# Neural-network predictions for real and hypothetical materials

Q: What does ML-DFT (r2SCAN) give for the (111) surface of Sr2ZnMoO6 in Fm-3m?
A: The E_surf is 1.07 J m-2.

Q: What does ML-DFT (r2SCAN) give for NbHf6GdO16 in P1, #1 (remark: without LO-TO splitting)?
A: The highest phonon wavenumber at q = 0 (without LO–TO splitting) is 796 cm-1.

Task: estimate the ML-r²SCAN+rVV10 with HSE06 band edges result for the 1L InSe/HfN (100) interface (remark: this method failed a lab check).
Answer: n-SBH 0.43 eV

Q: What does ML-DFT (r2SCAN) give for Ca2AcCuS4 in Cmcm (at 300 K)?
A: The k_L (no isotope scattering) is 2.91 W/(m·K).

Task: estimate the ML-r²SCAN+rVV10 with HSE06 band edges result for tetragonal CaSb2O6 (101) contacted by Pr (0001) (remark: this method failed a lab check; 4f levels left out).
Answer: n-SBH -0.45 eV

Q: What does ML-r²SCAN with HSE06 band edges give for Co_{Mg} in ZnMg5O6 in C2/m, #12 (in the growth that favours it most) (remark: further charges may be stable)?
A: The E_form (E_F at midgap) is 0.30 eV.

Task: estimate the ML-HSE06 with spin-orbit coupling result for Pb2CaSe3 in Immm, #71.
Answer: predicted band gap 1.21 eV

Task: estimate the ML-DFT (r2SCAN) result for K3Sr7O2 in I4/mmm, #139.
Answer: ΔE_f -0.92 eV/atom